Estimates from a network trained on simulations for real and hypothetical materials (not calculations).

Mg$_{3}$Sc$_{2}$Cu$_{2}$Sn [Fmmm] by ML-DFT-PBEsol -> density 4.56 g/cm³
Sr$_{3}$Eu$_{3}$Al$_{4}$P$_{8}$ [C2/c] by ML-r²SCAN+rVV10 -> highest longitudinal phonon frequency at gamma 437 cm-1
RuRh$_{2}$Zn [P4/mmm] by ML-DFT-r2SCAN -> hydrostatic bulk modulus 242 GPa
Mg$_{3}$Au$_{2}$ [I4/mmm] by ML-DFT-r2SCAN -> interband ε2 (5 eV) 2.45
praseodymium borate(0 0 1) slab [P$\bar{1}$] by ML-DFT-r2SCAN (remark: 4f levels left out) -> predicted gap at face 4.90 eV
Y$_{3}$AlCoSiS$_{9}$ [I4/m] by ML-DFT-r2SCAN -> electron mass (along c) 4.1 m_e
IrW$_{2}$Ge$_{6}$ [C222] by ML-DFT-r2SCAN -> interband ε2 (3 eV) 23.9
PdAuGa$_{4}$ [I4$_{1}$/amd] by ML-DFT-r2SCAN -> daylight through a 10 nm film 27.8 %